These calculated values have been blurred a little, so none is exact.

Approximate HSE (1-/2-) CTL below the CBM for interstitial N next to interstitial N in monoclinic HfO2 (P21/c): 2.27 eV.
According to approximate HSE, the (4+/1+) CTL below the CBM for the complex formed by a H interstitial and a N atom occupying an O lattice site in tetragonal GeO₂ (remark: N_O–H_i(+4) may not be converged) equals 3.73 eV.
For the complex formed by a Zn atom occupying an Al lattice site and a Zn atom occupying an Al lattice site in AlN, the donor ionization energy (1+/0) at the approximate HSE level of theory is 5.69 eV.
Question: For the complex formed by a N atom occupying an O lattice site and an Al atom occupying a Zr lattice site in HfZrO₄ (Pc, #7, atomically ordered alloy), what is the (1-/2-) CTL below the CBM in approximate HSE? Answer: about 2.44 eV.
System: La on Hf's site next to Mg on Hf's site in HfO2 (Pca21); functional: approximate HSE; (0/1-) CTL below the CBM: about 5.27 eV.
If approximate HSE is used for the complex formed by a native C interstitial and antisite C on the Si sublattice in 4H-SiC, the resulting (2+/1+) CTL below the CBM is 1.85 eV.
Evaluating the (0/2-) CTL below the CBM for the complex formed by a Si atom occupying an Y lattice site and a Ge atom occupying an Y lattice site in cubic Y₂O₃ (Ia-3, #206) with approximate HSE gives about 1.28 eV.
Question: For the complex formed by a missing O atom and a F atom occupying an O lattice site in monoclinic HfO₂ (P2₁/c, #14), what is the donor ionization energy (1+/0) in approximate HSE? Answer: 0.26 eV.
For reference, the approximate HSE (1+/1-) CTL below the CBM for the complex formed by a Sr atom occupying a Zr lattice site and a Cl atom occupying an O lattice site in monoclinic ZrO₂ (remark: Cl_O–Sr_Zr(+1) has rearranged away from the named sites; the host may rearrange around Cl_O–Sr_Zr(+1)) is about 4.24 eV.
For the donor ionization energy (1+/0) for the complex formed by a P atom occupying a Si lattice site and a N atom occupying an O lattice site in α-quartz SiO₂ (P3₂21, #154), the approximate HSE value is about 6.01 eV.
Question: For Ge on Al's site next to a vacancy of O in α-Al2O3 (R-3c) (remark: Ge_Al–v_O can rearrange into a lower defect), what is the (3+/1+) CTL below the CBM in approximate HSE? Answer: 5.50 eV.
In this work, the (1-/2-) CTL below the CBM for the complex formed by a Ca atom occupying an Al lattice site and a Ca atom occupying an Al lattice site in AlN at the approximate HSE level is 3.92 eV.
If you need the (3+/1+) CTL below the CBM for the complex formed by a Hf atom occupying a Zr lattice site and a Cl atom occupying an O lattice site in m-ZrO₂ (remark: Cl_O–Hf_Zr(+3) has rearranged away from the named sites; the host may rearrange around Cl_O–Hf_Zr(+3)), approximate HSE gives about 4.70 eV.
Note on K on Sn's site next to a vacancy of O in α-SnO (P4/nmm) (remark: at or just beyond a band edge in HSE06): (1+/1-) CTL below the CBM with approximate HSE is 0.2 eV.
Next is the complex formed by a Sb atom occupying a Si lattice site and a P atom occupying a Ge lattice site in zincblende SiGe (atomically ordered alloy), where approximate HSE puts the donor ionization energy (1+/0) at about 0.83 eV.
